ML estimates for materials that may not exist:

Calculations on Pnma NdScO3(001) on P63mc AlN(11-20) with ML-r²SCAN+rVV10 with HSE06 band edges (remark: 4f levels left out) yield a band offset VBM(NdScO3) − VBM(AlN) of -1.00 eV.